Predictions of a model fitted to DFT for known or invented materials (not calculations)

When Ba3H2I10Rb2Tl4 (Pmc21) is calculated with ML-r²SCAN+rVV10, the formation energy per atom is -1.3 eV per atom. When amorphous In8Ge10Se73Te9 is calculated with ML-r²SCAN+rVV10 (remark: a learned potential made the glass), the Young modulus is 17 GPa. When 37La2O3-63SiO2 glass (mol%) is calculated with ML-r2SCAN (remark: a learned potential made the glass), the formation energy is -3.4 eV per atom. When amorphous Hf74Zr26 oxynitride with 27% N is calculated with ML-r²SCAN+rVV10 (remark: a learned potential made the glass), the mass density ρm is 8.7 g/cc. We ran ML-HSE06 on CoPtSnAs (P3m1) and found that its predicted band-gap energy is 0.0 eV. We ran ML-r2SCAN on Al2Cd2CsRbTe6 (C2/c) (temperature: 300) and found that its Tr(κL)/3 of the isotopically pure material at 300 K (BTE, r2SCAN functional) is 0.29 W/m·K. When the ZrO2/crystalline Ti3TcC4 interface is calculated with ML-r2SCAN (remark: a learned potential made the glass; this method failed a lab check), the effective work function of the metal on the dielectric is 4.2 eV. We ran ML-HSE06 on Ba2GaO6Sb (Fm-3m) and found that its predicted band-gap energy is 2.1 eV. When CdIn7Rb2 (R-3) is calculated with ML-r2SCAN, the formation energy per atom is -0.2 eV per atom. When Mg on Li's site in Li4Be2MgSi2N6 (C2/m) (in the growth that favours it most) is calculated with ML-r²SCAN with HSE06 band edges (remark: further charges may be stable), the defect formation energy E^f for a mid-gap Fermi level is 0.6 eV. We ran ML-HSE06 on a learned potential's paths on Ca diffusing interstitially in monocalcium aluminate (Pnma) (ion charge: 2, path: the easiest) and found that its diffusion energy barrier is 2.4 eV. We ran ML-r2SCAN on CuF6KRb2 (I4/m) and found that its hole mass is 20 m0. When an interstitial H atom (H_i) in Ba5SnTe6 (C2/m) (in the growth that favours it most) is calculated with ML-r²SCAN+rVV10 with HSE06 band edges (remark: further charges may be stable), the defect formation energy E^f for a mid-gap Fermi level is 1.7 eV. When Mn on Ge's site in ZnGeO3 (Pnma) is calculated with an ML model of the study of a defect (r²SCAN, against HSE06's band edges, with one trapped carrier's self-interaction removed) (remark: further charges may be stable), the E_f(defect) at EF = (EV + EC)/2 for the most favorable chemical potentials is 0.2 eV. We ran ML-r2SCAN on the ZrO2/crystalline MoOs interface (remark: a learned potential made the glass) and found that its ideal work of separation with unrelaxed surfaces is 2.9 J/m^2. We ran ML-r²SCAN+rVV10 on an O3RaTa(100) slab (Pm-3m) and found that its workfunction is 2.0 eV. We ran ML-r2SCAN on an AsO3Sb(0001) slab (R-3) (from the bulk band edges) and found that its VBM depth below vacuum is 5.5 eV. When BKNa2O3 (Pmmn) is calculated with ML-r2SCAN, the B0 is 55 GPa. When a FeNiTe3(11-20) slab (P-6c2) is calculated with ML-r2SCAN, the workfunction is 4.9 eV. When the Al2O3/Nb3Cu interface is calculated with ML-r2SCAN (remark: a learned potential made the glass; this method failed a lab check), the effective work function of the metal on the dielectric is 3.9 eV. When LiNiO4Sb (Imma) is calculated with ML-r²SCAN+U, the formation energy per atom is -1.8 eV per atom. We ran ML-HSE06 on a barium manganese tungstate(111) slab (Fm-3m) (from the bulk band edges) and found that its VBM depth below vacuum is 4.0 eV. We ran ML-r²SCAN+rVV10 on Hf(0001) on an InGaZnO4(11-20) substrate (remark: this method failed a lab check) and found that its ideal work of separation is 3.7 J/m^2. We ran ML-r2SCAN on the SiO2/Ru3Rh interface (remark: a learned potential made the glass) and found that its ideal work of separation with unrelaxed surfaces is 0.8 J/m^2. We ran ML-r2SCAN on a Pt9Y2Zn(102) slab (P4/mmm) and found that its workfunction is 4.4 eV. When Fe2Nb2ScYZr2 (Imm2) is calculated with ML-r2SCAN, the unscreened plasma frequency is 2.7 eV. When a LiLuS2(10-14) slab (R-3m) is calculated with ML-r2SCAN, the VBM depth below vacuum is 5.5 eV. We ran ML-DD-RSH-CAM on an O monovacancy (V_O) in C12H4O2S5 (P-1) (remark: further charges may be stable) and found that its (1+/0) level relative to the valence band maximum is 0.4 eV. When Tl2ZrI6 (I4/m) is calculated with ML-r²SCAN+rVV10, the formation energy per atom is -0.9 eV per atom. We ran ML-r2SCAN on CuMgN33Pm30SSi2 (R-3) and found that its electronic contribution to the dielectric constant from r2SCAN is 9. We ran ML-HSE06 on GeMo2N4Nb3 (Cm) and found that its predicted band-gap energy is 0.0 eV. We ran ML-r²SCAN+rVV10 on Bi5S8Zn (F-43m) and found that its predicted band-gap energy is 0.0 eV.